ScMnCo4 [F-43m], neutral Mn vacancy, Mn-rich / ML-DFT-r2SCAN / unrelaxed formation energy: 2.2 eV
Zr2FeIr [P4/mmm, No. 123], neutral iridium vacancy (V_Ir), iridium-rich environment / ML-DFT-r2SCAN / unrelaxed formation energy: 2.4 eV
La2Mn4AgPb [Amm2], neutral La vacancy, La-rich / ML-DFT-r2SCAN / unrelaxed formation energy: 2.7 eV
La2O3 [C2, No. 5], neutral oxygen vacancy (V_O), oxygen-rich environment / ML-DFT-r2SCAN / unrelaxed formation energy: 7 eV
RbCrP2S7 [C2, No. 5], neutral sulfur vacancy (V_S), sulfur-rich environment / ML-DFT-r2SCAN / unrelaxed formation energy: 1.7 eV
Mo2O3S [P3m1, No. 156], neutral molybdenum vacancy (V_Mo), molybdenum-rich environment / ML-r2SCAN+rVV10 / unrelaxed formation energy: 8 eV
C9H17AsO6 [C2/c, No. 15], neutral oxygen vacancy (V_O), oxygen-rich environment / ML-r2SCAN+rVV10 / unrelaxed formation energy: 4.8 eV
K2TiW3O12 [R-3m, No. 166], neutral tungsten vacancy (V_W), tungsten-rich environment / ML-DFT-r2SCAN / unrelaxed formation energy: 20 eV
Ba4P2Se [Fd-3m, No. 227], neutral phosphorus vacancy (V_P), phosphorus-rich environment / ML-r2SCAN+rVV10 / unrelaxed formation energy: 3.1 eV
chalcopyrite-type BeSiP2, neutral beryllium vacancy (V_Be), beryllium-rich environment / ML-DFT-r2SCAN / unrelaxed formation energy: 3.9 eV
WMn3S6 [P6_322, No. 182], neutral sulfur vacancy (V_S), sulfur-rich environment / ML-DFT-r2SCAN / unrelaxed formation energy: 2.8 eV
DyRuGa2 [Cmcm], neutral Ru vacancy, Ru-rich / ML-DFT-r2SCAN / unrelaxed formation energy: 1.3 eV
La2InN3 [R3], neutral In vacancy, In-rich / ML-DFT-r2SCAN / unrelaxed formation energy: 6 eV
RhSb3Se6 [P6_322, No. 182], neutral rhodium vacancy (V_Rh), rhodium-rich environment / ML-DFT-r2SCAN / unrelaxed formation energy: 2.7 eV
Fe9Ge2As [P63/mmc], neutral Ge vacancy, Ge-rich / ML-DFT-r2SCAN / unrelaxed formation energy: 2.3 eV
Na(IF5)2(HF2) [P4, No. 75], neutral sodium vacancy (V_Na), sodium-rich environment / ML-DFT-r2SCAN / unrelaxed formation energy: 7 eV
YAc2Ge2 [I4/mmm, No. 139], neutral actinium vacancy (V_Ac), actinium-rich environment / ML-DFT-r2SCAN / unrelaxed formation energy: 2.6 eV
Si4Te9As4S3 [C2221], neutral Te vacancy, Te-rich / ML-r2SCAN+rVV10 / unrelaxed formation energy: 2.0 eV
Pr2Si3O3N4 [P-421m], neutral N vacancy, N-rich / ML-DFT-r2SCAN / unrelaxed formation energy: 5 eV
MnSi2 [I4/mmm, No. 139], neutral manganese vacancy (V_Mn), manganese-rich environment / ML-DFT-r2SCAN / unrelaxed formation energy: 2.6 eV
BaMg3AgIn [P-6m2, No. 187], neutral barium vacancy (V_Ba), barium-rich environment / ML-DFT-r2SCAN / unrelaxed formation energy: 2.8 eV
V3S4 [P6_3/m, No. 176], neutral sulfur vacancy (Vac_S), sulfur-rich environment / ML-DFT-r2SCAN / unrelaxed formation energy: 3.6 eV
Ca2Ag2F7 [C2/m], neutral Ca vacancy, Ca-rich / ML-DFT-r2SCAN / unrelaxed formation energy: 12 eV
CaPo [F-43m, No. 216], neutral polonium vacancy (V_Po), polonium-rich environment / ML-r2SCAN+rVV10 / unrelaxed formation energy: 4.2 eV